| Compound | Symmetry | System | Theory | Remark | Result |
|---|---|---|---|---|---|
| amorphous Hf0.9Tm0.1O1.95 on monolayer MoTe2 | - | - | ML-r2SCAN with hybrid band edges | a learned potential made the glass; this method failed a lab check; 4f levels left out | conduction band discontinuity (insulator minus the semiconductor) 1.86 eV |
| cubic GaAs(110)/trirutile MgSb₂O₆(100) junction | - | - | ML-r2SCAN+rVV10 with HSE06 band edges | - | barrier height for holes going from the film to the substrate 3.11 eV |
| orthorhombic RuSb₂(010)/hexagonal WS₂(0001) | - | - | ML-r2SCAN+rVV10 | this method failed a lab check | ideal work of separation 0.28 J m⁻² |
| tetragonal C₈H₂₄N₂O₄S | P4₂/nmc, No. 137 | - | ML-hybrid DFT (HSE06) | - | formation energy per atom -0.39 eV per atom |
| trigonal Co₁₀Fe₄GaZn₁₇ | P31m, No. 157 | - | ML-DFT (r2SCAN) | - | predicted band gap 0.00 eV |
| amorphous As17Sb45Sn38 | - | - | ML-r2SCAN with HSE06's shift | a learned potential made the glass; this method failed a lab check | predicted Tauc optical gap 0.27 eV |
| orthorhombic Al₅GaHf₆ | Immm, No. 71 | - | ML-DFT (r2SCAN) | - | plasma frequency ω_p 4.76 eV |
| hexagonal Cl₂HLa | P6₃/mmc, No. 194 | (0001) face | ML-DFT (r2SCAN) | - | E_vac − E_VBM 7.85 eV |
| interface between LaRu₂ and CdTe(110) | - | - | ML-DFT (r2SCAN) | - | energy per unit interface area -1.00 J m⁻² |
| tetragonal OsSi₃Y | I4mm, No. 107 | (109) face | ML-DFT-PBEsol | - | surface energy 1.68 J m⁻² |
| monoclinic Sb₄Sc₈Se₃ | C2/m, No. 12 | (010) face | ML-DFT (r2SCAN) | - | workfunction 3.52 eV |
| LuCuGa2 | Cmcm | (021) surface | ML-DFT (r2SCAN) | - | surface energy 1.31 J m⁻² |
| amorphous Nb86Hf14 oxide | - | - | ML-r2SCAN+rVV10 | a learned potential made the glass | elastic modulus 72 GPa |
| monoclinic Mn₄NO₁₂V₃ | Cc, No. 9 | - | ML-r2SCAN+rVV10 | - | modulus of rigidity 45.4 GPa |
| Ba8AuC2 | C2/m | - | ML-r2SCAN+rVV10 | - | predicted band gap 0.00 eV |
| orthorhombic Ni₄O₈SnTi | Immm, No. 71 | - | ML-r2SCAN+U | - | modulus of rigidity 75 GPa |